These calculated values have been blurred a little, so none is exact.

[approximate r2SCAN+rVV10 with HSE06 band edges] The valence offset (film less substrate) for the Lu2O3(100)/CaO(100) interface is -0.27 eV.
Approximate r2SCAN+rVV10 with HSE06 band edges | the NbBO4(100)/KMgH3(110) interface | valence offset (film less substrate) | -2.02 eV
Next is the MgF2(100)/InS(010) interface, where approximate r2SCAN+rVV10 with HSE06 band edges puts the valence offset (film less substrate) at -4.7 eV.
Result for the BaSrTi2O6(110) [perovskite (100)]/Ba2NF(10-14) interface, approximate r2SCAN+rVV10 with HSE06 band edges level, valence offset (film less substrate): about -2.6 eV.
Using approximate r2SCAN+rVV10 with HSE06 band edges, we find that the valence offset (film less substrate) for the Cu2ZnGeS4(110)/AlSb(110) interface is -0.85 eV.
For Fd-3m Si(100) on I-42d CuAlTe2(001), approximate r2SCAN+rVV10 with HSE06 band edges gives the valence offset (film less substrate) as about -0.1 eV.
The approximate r2SCAN+rVV10 with HSE06 band edges functional places the valence offset (film less substrate) for the Y2MoO6(010)/cubic GaN(110) interface at about -1.7 eV.
Based on approximate r2SCAN+rVV10 with HSE06 band edges, the valence offset (film less substrate) for the Ba2ZnAs2(110)/Sr3Sn2O7(100) interface is estimated at 3.41 eV.
The approximate r2SCAN+rVV10 with HSE06 band edges data give the valence offset (film less substrate) for I-42m Ag2ZnSnS4(001) on I41/amd TiO2(112) as 3.24 eV.
Applied to the AgGaS2(101)/Te(10-10) interface, approximate r2SCAN+rVV10 with HSE06 band edges gives the valence offset (film less substrate) as -1.2 eV.
Our approximate r2SCAN+rVV10 with HSE06 band edges estimate of the valence offset (film less substrate) for the SrAu2O4(110)/hexagonal BN(0001) interface is about -0.41 eV.
In approximate r2SCAN+rVV10 with HSE06 band edges, the valence offset (film less substrate) associated with P4mm BaTiO3(110) on F-43m ZnSe(110) is about -2.51 eV.
